These calculated values have been blurred a little, so none is exact.

Result for a (21-30) grain boundary in Ru with C in hole 1, approximate DFT-r2SCAN level, per-defect segregation energy: -1.43 eV.
For the migration energy (Em) parallel to [0 0 1] of Sn migration by the vacancy mechanism in HfO2 (Pca21, polar orthorhombic, on Hf's site, paired with a vacancy of Hf, charge -4) (remark: The r2SCAN search in the smaller supercell gave a path whose top lies 0.5 eV above this path's highest saddle in that same cell; The r2SCAN search in 96 sites also met a path whose top is at only about 2.2 eV), approximate DFT-HSE06 yields about 2.8 eV.
At the approximate DFT-r2SCAN level, the (1-/3-) defect level above the top of the valence band for the (Mg_In + V_In) complex in bixbyite indium oxide (Ia-3, no. 206) is 2.25 eV.
We consider the (Ge_Si + O_N) complex in beta-silicon nitride, for which the approximate DFT-r2SCAN metastable (1+/0) defect level above the top of the valence band is about 2.79 eV.
Using approximate DFT-HSE06, we find that the binding energy of the complex for (Al_C-Cᵢ)[3-] formed from Al_C[1-] + Cᵢ[2-] (energy cost of separating the pair) for the (Al_C + Cᵢ) complex in cubic diamond (carbon) (remark: the host may rearrange around Al_C–C_i(-3)) is 2.00 eV.
For the (Si_Al + Hᵢ) complex in sapphire (alumina), approximate DFT-HSE06 gives the binding energy of the complex for neutral defects (energy cost of separating the pair) as 2.83 eV.
In approximate DFT-r2SCAN, the 3D migration barrier associated with migration of the Pt_W–V_W pair in tungsten (W) is about 1.77 eV.
The approximate r²SCAN+rVV10 with HSE06 band edges valence band offset of the film with respect to the substrate for the monoclinic HfO₂(111)/orthorhombic PbZrO₃(100) heterojunction is about -2.76 eV.
The entry for the (Zn_Ga + V_Ga) complex in CuAu-I ordered In₀.₅Ga₀.₅As (ordered alloy) (remark: Zn_Ga–v_Ga(-2) is lower with its parts further apart; the host may rearrange around Zn_Ga–v_Ga(-2); Zn_Ga–v_Ga can rearrange into a lower defect; at or just beyond a band edge in HSE06) records the approximate DFT-r2SCAN (2-/3-) defect level above the top of the valence band as about 0.52 eV.
With the approximate DFT-r2SCAN functional, the lowest obtained energy ΔE_min at 3.73 Å defect spacing and charge 0, measured from the closest-pair configuration for F on O's site next to N on O's site in anatase TiO2 (I41/amd) works out to 0.0 eV.
In the case of the (O_As + Si_Al) complex in aluminum arsenide (AlAs), the binding energy of the complex for (O_As-Si_Al)[2+] formed from O_As[1+] + Si_Al[1+] (energy cost of separating the pair) from approximate DFT-r2SCAN is about -1.14 eV.
Applied to a GaAs/AlAsSb (Sb content 25%) heterostructure, coherently strained to (110)-oriented GaAs, approximate HSE06 + SOC gives the valence band offset of the first layer with respect to the second layer as about 0.13 eV.
